Machine-learning estimates, not calculations

formula  functional  remark  work of separation [J/m²]
Ru2Si(010)/YFeO3(100) junction  ML-estimated r2SCAN+rVV10  this method failed a lab check: work of separation  2.1
SrMg(110)/HoS(100) junction  ML-estimated r2SCAN+rVV10  -  0.9
Pm-3m HoHg(100) on P-3m1 Co2AlSi2(01-11)  ML-estimated r2SCAN+rVV10  -  3.2
Pd(001) on C-ended Ti3AlC(001) (antiperovskite structure)  ML-estimated r2SCAN+rVV10  this method has passed no lab check, and failed one on pairs that react  4.1
Ta2Ni(211)/CsH(110) junction  ML-estimated r2SCAN+rVV10  this method failed a lab check: work of separation  1.2
Mo2N(001)/SrMg(111) junction  ML-estimated r2SCAN+rVV10  -  2.1
Cc BiScO3(010) on Pnma LaLuO3(001)  ML-estimated r2SCAN+rVV10  -  2.7
Hf3AlN(001)/LaSn3(111) junction  ML-estimated r2SCAN+rVV10  -  2.4